crystal & space group & case & theory & remark & result \\
\hline
ThZn$_2$Ba$_2$O$_6$ & C2/m & - & ML-DFT-r2SCAN & - & incompressibility 81 GPa \\
TaAl3 on Ga2AsP(110) & - & - & ML-DFT-r2SCAN & - & interfacial energy σ 1.2 J/m^2 \\
film of Pt (111) on Ga$_2$AsP (001) [zincblende (100)], fit 4 & - & - & ML-r²SCAN+rVV10 with HSE06 band edges & this method failed a lab check & E$_c$ − E$_F$ at the interface 1.2 eV \\
Li$_2$Mg$_2$S$_3$O$_{12}$ & Pbcn & palladium replacing oxygen & ML-r²SCAN with HSE06 band edges & further charges may be stable & acceptor ionization energy (0/-) 5.0 eV \\
W$_3$Pt/a-Al$_2$O$_3$ & - & - & ML-DFT-r2SCAN & a learned potential made the glass; this method failed a lab check & WF_eff 4.4 eV \\
In$_5$Tb$_3$O$_{12}$ & P2$_1$/m & - & ML-DFT-HSE06 & without LO-TO splitting & highest-frequency Γ mode without LO–TO splitting 671 1/cm \\
CaSe (100)/SrAu$_2$O$_4$ (100) stack & - & - & ML-r²SCAN+rVV10 with HSE06 band edges & - & hole barrier from CaSe into SrAu$_2$O$_4$ 1.2 eV \\
amorphous Ti60Sn24Zn16 oxide & - & - & ML-r²SCAN+rVV10 & a learned potential made the glass & dens. 4.9 g/cm³ \\